ML estimates for known or invented materials (not calculations):

Compound  Symmetry  System  Theory  Surface energy σ [J/m2]
Hf2Pd3P3  Pnma  (101) surface  ML-r²SCAN  1.29